All values below are estimates from a machine-learned model of what the named method would give, not calculations or measurements. Some random noise has been added.

For the work of separation (relaxed separated slabs minus the joined interface, per unit area, with the impurity on its preferred side) of an interface holding N at a coverage of 1.38 ML between Sn(100) and CuAl2-type Ni2B(101) (remark: not checked against measurements), estimated r2SCAN yields about 0.36 J/m2.
For the Co_Si substitutional defect and Y at a site normally held by Si on neighbouring sites in Si (Fd-3m), we find the estimated HSE06 neutral-pair binding energy (positive when the pair is more stable than its separate neutral parts) to be about 1.85 eV.
The estimated r2SCAN+rVV10 work of separation (relaxed separated slabs minus the joined interface, per unit area, with the impurity on its preferred side) for the Cu(111)/WO3(010) (monoclinic tungsten trioxide structure) interface with H at a coverage of 0.15 ML (remark: this method failed a lab check: a work of adhesion's change between two substrates) is about 0.7 J/m2.
Next is Cd at a site normally held by Si directly beside interstitial H in silicon, where estimated HSE06 puts the neutral-pair binding energy (positive when the pair is more stable than its separate neutral parts) at 1.95 eV.
Within estimated r2SCAN, the relaxed separation energy per unit area for CaF2(111) (fluorite structure) coated with Pt3Sn(111), with 0.92 ML of H at the boundary (remark: not checked against measurements) comes to 0.02 J/m2.
The table lists the estimated HSE06 pair dissociation energy (energy needed to split the neutral pair into isolated neutral defects) for interstitial O adjacent to the Ti_Zn substitutional defect in wurtzite ZnO as about 2.8 eV.
In this work, the association energy (energy released on pairing, with all species neutral) for interstitial Al immediately neighbouring one Co atom in an interstitial position in GaSb at the estimated HSE06 level is 1.8 eV.
Next is substitutional Ge at an interface site in the PtSn/Si(110) stack (remark: an idealized interface), where estimated r2SCAN puts the segregation energy (negative when the best interface site is more stable than a site inside the semiconductor) at 0.0 eV.
In the case of a single Cu interstitial sitting between the ErAs film and the Si(001) surface (remark: an idealized interface), the segregation energy (dopant energy at the best interface site minus that inside the semiconductor) from estimated r2SCAN is -1.6 eV.
Checked the estimated HSE06 pair binding energy for the 1NN complex of an interstitial Sc atom with Cu on the Ge sublattice in SiGe, ordered as zinc blende (the real alloy is random) (remark: all defects neutral) and got about 2.49 eV.
Entry for C on a host lattice site at the Hf5Ge3 (Mn5Si3 type)/Ge(111) interface (remark: an idealized interface): estimated r2SCAN segregation energy (best interface site versus semiconductor bulk, negative values favour pile-up) = -2.32 eV.
If you need the relaxed work of adhesion for the RuAl(110)/rhombohedral MoB2-type MoB2(10-14) stack with Ti at 3/4 monolayer coverage between the layers (remark: not checked against measurements), estimated r2SCAN gives 4.4 J/m2.
For an interface between Cr3Si and Si(110) containing an interstitial W atom (remark: an idealized interface), the estimated r2SCAN segregation energy (best interface site versus semiconductor bulk, negative values favour pile-up) is about -2.4 eV.
[estimated HSE06] The defect binding energy (pair and separate parts all uncharged, positive means bound) for Sn at a site normally held by Si in the first coordination shell of a single Nb interstitial in silicon is 0.34 eV.
